1. Ba2TiRuO6 (space group Fm-3m): ML-r2SCAN+U F_vib(200 K) 45.2 meV atom⁻¹
2. Zr5Bi3As (space group P63/mcm): ML-DFT-r2SCAN F_vib(200 K) -6.5 meV atom⁻¹
3. Mn₅RhO₈ (space group No. 166): ML-r2SCAN+U F_vib(200 K) 56.3 meV atom⁻¹
4. Ca₄La₂₀YSn (space group No. 62): ML-DFT-r2SCAN F_vib(200 K) -31.2 meV atom⁻¹
5. YMgPd₁₀ (space group No. 119): ML-DFT-r2SCAN F_vib(200 K) -1.6 meV atom⁻¹
6. TbBi2O4Cl (space group P4/mmm): ML-DFT-r2SCAN F_vib(200 K) 29.2 meV atom⁻¹
7. RuVO₃ (space group No. 62): ML-r2SCAN+U F_vib(200 K) 62.5 meV atom⁻¹
8. CaTa₃N₆ (space group No. 71): ML-DFT-r2SCAN F_vib(200 K) 56.6 meV atom⁻¹
9. Ba4La2Mg3Rh (space group R-3m): ML-DFT-r2SCAN F_vib(200 K) -28.8 meV atom⁻¹
10. Nb2AsS10 (space group P21212): ML-r2SCAN+rVV10 F_vib(200 K) 30.0 meV atom⁻¹
11. Sr₅Gd₂Y₃B₅S₂₀ (space group No. 2): ML-DFT-r2SCAN F_vib(200 K) 29.0 meV atom⁻¹
12. RbNbO₃ (space group No. 9): ML-DFT-r2SCAN F_vib(200 K) 41.9 meV atom⁻¹